Within ML-r²SCAN, monoclinic Sr$_{5}$Cr$_{3}$Fe$_{2}$C$_{5}$ (strontium chromium iron carbide) (Pm) is found to have a shear modulus of 29.9 GPa.